Crystal & Space group & Theory & Hole effective mass along c [mₑ] \\
\hline
trigonal CoBiRbCl6 & P-31c & ML-r2SCAN+rVV10 & 22.2 \\